1. SnCrSbO6 (P-31c): ML-r²SCAN+U hole effective mass mp* 7 m₀